Estimates for ideal, clean interfaces

{"formula": "PbWO₄ (001)–Tl (0001) interface", "xc": "ML-estimated r2SCAN+rVV10", "remark": "this method failed a lab check: a work of adhesion's change between two substrates", "work of separation [J/m²]": 0.5}
{"formula": "tetragonal BaNb₇O₉ (001) grown on hexagonal Ti (10-10)", "xc": "ML-estimated r2SCAN+rVV10", "work of separation [J/m²]": 2.9}
{"formula": "cubic Ti₃AlC (100) grown on tetragonal TiSb₂ (110)", "xc": "ML-estimated r2SCAN+rVV10", "work of separation [J/m²]": 2.5}
{"formula": "I41/amd YSi2(001) on R-3m La2GeI2(0001)", "xc": "ML-estimated r2SCAN+rVV10", "remark": "this method failed a lab check: work of separation", "work of separation [J/m²]": 0.3}
{"formula": "P-6m2 WC(10-10) on P63/mmc Li3As(10-11)", "xc": "ML-estimated r2SCAN+rVV10", "remark": "this method failed a lab check: work of separation", "work of separation [J/m²]": 1.4}
{"formula": "Ti-terminated PbTiO₃ (100)–Ta (110) interface", "xc": "ML-estimated r2SCAN+rVV10", "remark": "this method failed a lab check: a work of adhesion's change between two substrates", "work of separation [J/m²]": 2.7}
{"formula": "hexagonal Y₅Si₃ (10-10) grown on orthorhombic NiSb₂ (010)", "xc": "ML-estimated r2SCAN+rVV10", "work of separation [J/m²]": 2.1}
{"formula": "I4/mmm In(110) on Pm-3m VRh3(100)", "xc": "ML-estimated r2SCAN+rVV10", "work of separation [J/m²]": 3.2}